Machine-learning estimates, not calculations

Within estimated DFT (r2SCAN), Sn interstitial migration in cubic red copper oxide (space group Pn-3m) (cuprite, charge state +2) is found to have a migration barrier of 0.67 eV. Within ML-estimated DFT (r2SCAN), Ru migration by the interstitial mechanism in MoS2 (space group P63/mmc) (bulk 2H, charge +2) is found to have a migration barrier of 1.44 eV. Within ML-DFT (r2SCAN), vacancy-assisted diffusion of substitutional Sn on N sites in cubic titanium(III) nitride (space group Fm-3m) (rock-salt) is found to have a migration barrier of 4.01 eV. Zr migration by the vacancy mechanism in CaF2 (space group Fm-3m) (fluorite-type, on Ca's site, paired with a vacancy of Ca, charge 0) was studied in surrogate DFT (r2SCAN), where its migration barrier equals 2.7 eV. Within ML-estimated hybrid DFT (HSE06), vacancy-assisted diffusion of substitutional S on Te sites in cubic zinc telluride (space group F-43m) (zinc-blende, charge state 0) is found to have a migration barrier of 2.04 eV. H interstitial migration in rhombohedral lanthanum aluminium oxide (space group R-3c) (rhombohedral, charge state -1) was studied in ML-DFT (r2SCAN), where its migration barrier equals 0.93 eV. Mo migration by the interstitial mechanism in BAs (space group F-43m) (zinc-blende, charge +3) was studied in ML-DFT (r2SCAN), where its migration barrier equals 2.73 eV. Within surrogate DFT (r2SCAN), Y interstitial migration in hexagonal beryllium monoxide (space group P6_3mc) (wurtzite, charge state +3) is found to have a migration barrier of 1.99 eV. Within estimated hybrid DFT (HSE06), vanadium migration by the interstitial mechanism in HfSiO4 (space group I41/amd) (zircon-type, charge +1) is found to have a migration barrier of 0.89 eV. Sc migration by the vacancy mechanism in SiC (space group P63mc) (4H, on C's site, paired with a vacancy of C, charge +3) was studied in surrogate hybrid DFT (HSE06), where its migration barrier equals 5.07 eV. Within estimated DFT (r2SCAN), Co interstitial migration in cubic ordered Si0.5Ge0.5 (space group F-43m) (ordered zinc-blende, charge state +2) is found to have a migration barrier of 0.61 eV. Within surrogate DFT (r2SCAN), Cu interstitial migration in cubic carbon (space group Fd-3m) (diamond-cubic, charge state -1) is found to have a migration barrier of 1.51 eV. Ti interstitial migration in rhombohedral yttrium oxide fluoride (space group R-3m) (rhombohedral, charge state +2) was studied in estimated DFT (r2SCAN), where its migration barrier equals 1.5 eV. Vacancy-assisted diffusion of substitutional Se on O sites in tetragonal zirconium(IV) silicate (space group I4_1/amd) (zircon-type, charge state +2) was studied in estimated DFT (r2SCAN), where its migration barrier equals 2.6 eV. Within ML-DFT (r2SCAN), vacancy-assisted diffusion of substitutional Zn on Zr sites in monoclinic zirconium(IV) oxide (space group P2_1/c) (monoclinic, charge state -6) is found to have a migration barrier of 2.1 eV. Cr migration by the interstitial mechanism in HfZrO4 (space group Pc) (ordered ferroelectric, charge +6) was studied in ML-estimated DFT (r2SCAN), where its migration barrier equals 2.34 eV.